These calculated values have been blurred a little, so none is exact

hexagonal La$_{2}$O$_{3}$, complex formed by the O vacancy and an Al-for-La substitution by approximate HSE06 -> binding energy (positive if they attract) (Al_La(0) + v_O(0) → Al_La–v_O(0)) 0.21 eV
α-quartz SiO$_{2}$ [P3$_{2}$21], complex formed by a Sn-for-Si substitution and a S-for-O substitution by approximate HSE06 (remark: the host may rearrange around S_O–Sn_Si(-1)) -> binding energy (positive if they attract) (S_O(0) + Sn_Si(-1) → S_O–Sn_Si(-1)) 1.35 eV
monoclinic InGaZnO$_{4}$ [P2/m], complex formed by a Zn antisite on the Ga site and a Ga antisite on the Zn site, ordered alloy structure by approximate HSE06 -> binding energy (positive if they attract) (Ga_Zn(+1) + Zn_Ga(0) → Ga_Zn–Zn_Ga(+1)) 0.08 eV
wurtzite AlN, complex formed by an Y-for-Al substitution and a Ga-for-Al substitution by approximate HSE06 -> binding energy (positive if they attract) (Fermi level at mid-gap) 0.07 eV
zinc-blende SiGe [F-43m], Ga on Si's site next to P on Ge's site, an ordered alloy by approximate HSE06 -> binding energy (positive if they attract) (Ga_Si(-1) + P_Ge(+1) → Ga_Si–P_Ge(0)) 0.8 eV
2H-MoS$_{2}$ [P6$_{3}$/mmc], complex formed by the Mo vacancy and a Ta-for-Mo substitution by approximate HSE06 (remark: Ta_Mo–v_Mo(-3) may not be converged; v_Mo(-3) may not be converged) -> binding energy (positive if they attract) (Fermi level at the conduction band's bottom) -0.89 eV
sapphire (Al$_{2}$O$_{3}$), complex formed by a Zn-for-Al substitution and a Ga-for-Al substitution by approximate HSE06 (remark: some electrons of Ga_Al–Zn_Al(-3) may be the host's own; some electrons of Ga_Al(-2) may be the host's own) -> binding energy (positive if they attract) (Fermi level at the conduction band's bottom) -0.89 eV
diamond-cubic Ge, complex formed by interstitial H and substitutional Sn by approximate HSE06 -> binding energy (positive if they attract) (Sn_Ge(0) + H_i(+1) → Sn_Ge–H_i(+1)) 0.07 eV